Compound & Symmetry & Theory & Surface formation energy [J/m2] \\
\hline
KTlBiBr$_{6}$ (100) surface & P2$_{1}$/c, #14 & ML-DFT-r2SCAN & 0.1 \\